ML estimates for materials that may not exist (not calculations).

When the (331) surface plane of LaPd<sub>2</sub>Sn (Fm-3m) is calculated with ML-DFT-PBEsol, the surface formation energy is 0.89 J m⁻². We ran ML-r2SCAN and r2SCAN+rVV10 on Rb<sub>4</sub>HfSe<sub>4</sub> (P4<sub>2</sub>/nmc) and found that its electronic contribution to the dielectric constant is 3.38. We ran ML-DFT-r2SCAN on Mg3MnPd2Sb3 (P-62m) and found that its shear modulus is 22.7 GPa. We ran ML-r2SCAN with HSE06 band edges on the potassium/6H-SiC(000-1) metal-semiconductor junction (remark: this method failed a lab check) and found that its n-type Schottky barrier height is 2.93 eV. We ran ML-r2SCAN+rVV10 with HSE06 band edges on ML h-BN supported on zirconium silicon telluride (remark: this method failed a lab check) and found that its n-type Schottky barrier height is 3.74 eV. When a crystalline Pt<sub>3</sub>W/amorphous alumina stack, with 7 interfacial O atoms per nm² is calculated with ML-DFT-r2SCAN (remark: a learned potential made the glass), the unrelaxed work of separation is 1.91 J m⁻². When HoMnCoSi2 (I-4m2) is calculated with ML-DFT-HSE06 (remark: 4f levels left out), the estimated electronic band gap is 0.00 eV. We ran ML-r2SCAN with HSE06 band edges on Li on Be's site in BeSiP2 (I-42d) (remark: further charges may be stable) and found that its acceptor ionization energy (-1/0) is 0.11 eV.